Tc3Lu on amorphous SiO2 by ML-r2SCAN (remark: a learned potential made the glass) → unrelaxed interfacial separation energy per unit area 2.25 J m⁻²
Pt3Ti on amorphous HfSiO4 by ML-r2SCAN (remark: a learned potential made the glass) → unrelaxed interfacial separation energy per unit area 1.17 J m⁻²
Tl3Co gate on ZrO2 by ML-r2SCAN (remark: a learned potential made the glass) → unrelaxed interfacial separation energy per unit area 0.33 J m⁻²
ZnSi gate on HfO2, with 4.5 interfacial O atoms per nm² by ML-r2SCAN (remark: a learned potential made the glass) → unrelaxed interfacial separation energy per unit area 3.05 J m⁻²
crystalline MoTi gate on Al2O3, with 4.5 interfacial O atoms per nm² by ML-r2SCAN (remark: a learned potential made the glass) → unrelaxed interfacial separation energy per unit area 2.55 J m⁻²
crystalline MoAlN2 gate on SiO2 by ML-r2SCAN (remark: a learned potential made the glass) → unrelaxed interfacial separation energy per unit area 1.42 J m⁻²
TaNb on amorphous HfO2 by ML-r2SCAN (remark: a learned potential made the glass) → unrelaxed interfacial separation energy per unit area 3.23 J m⁻²
Tc3Os gate on HfSiO4 by ML-r2SCAN (remark: a learned potential made the glass) → unrelaxed interfacial separation energy per unit area 1.50 J m⁻²
largely disordered RuTl on amorphous Al2O3 with 4.5 O/nm² between them by ML-r2SCAN (remark: a learned potential made the glass) → unrelaxed interfacial separation energy per unit area 1.68 J m⁻²
crystalline Nb3YN4 gate on SiO2 by ML-r2SCAN (remark: a learned potential made the glass) → unrelaxed interfacial separation energy per unit area 1.23 J m⁻²
Cr3V gate on ZrO2 by ML-r2SCAN (remark: a learned potential made the glass) → unrelaxed interfacial separation energy per unit area 3.41 J m⁻²
largely disordered Re3Ca on amorphous ZrO2 by ML-r2SCAN (remark: a learned potential made the glass) → unrelaxed interfacial separation energy per unit area 4.24 J m⁻²
crystalline Mo3AlN4 gate on SiO2 by ML-r2SCAN (remark: a learned potential made the glass) → unrelaxed interfacial separation energy per unit area 1.10 J m⁻²
CuPt gate on ZrO2, with 2 interfacial O atoms per nm² by ML-r2SCAN (remark: a learned potential made the glass) → unrelaxed interfacial separation energy per unit area 2.13 J m⁻²
RhAl on amorphous Al2O3 by ML-r2SCAN (remark: a learned potential made the glass) → unrelaxed interfacial separation energy per unit area 1.65 J m⁻²
crystalline Hf gate on HfSiO4, with 2 interfacial O atoms per nm² by ML-r2SCAN (remark: a learned potential made the glass) → unrelaxed interfacial separation energy per unit area 2.69 J m⁻²